Within ML-r²SCAN, F<sub>5</sub>NaORb<sub>2</sub>Ti (I4mm) is found to have an effective hole mass of 6.4 m0.